monoclinic Br4 Ge1 Mg1 (C2/m) (at a temperature of 300 K) was studied in ML-r2SCAN+rVV10, where its isotopically pure lattice thermal conductivity equals 1.85 W/(m K).

Within ML-r2SCAN+rVV10, the (10-12) surface of trigonal Bi1 Cd1 Zn1 (P-3m1) is found to have a surface energy of 0.48 J/m2.

Within ML-r2SCAN+rVV10, trigonal F6 In1 Sn1 Y1 (P3m1) (remark: without LO-TO splitting) is found to have a highest zone-center phonon of 470 cm-1.

Within ML-DFT-HSE06, GaNbO3 (Cm) is found to have an estimated band gap of 1.63 eV.

tetragonal Ag4 Ga5 Hf1 (P4/mmm) was studied in ML-DFT-r2SCAN, where its bulk modulus equals 96 GPa.

Within ML-r2SCAN+rVV10, an IrTe2 contact to ML GeSe is found to have a unrelaxed work of separation of 0.40 J/m².

Within ML-r2SCAN+rVV10, a-Ti0.4Ta0.37Bi0.23O2.07 (remark: a learned potential made the glass) is found to have a density of 6.78 g/cm³.

Within ML-r2SCAN+rVV10, bilayer BiAsO3 (remark: this method failed a lab check) is found to have a work of separation of 0.372 J/m².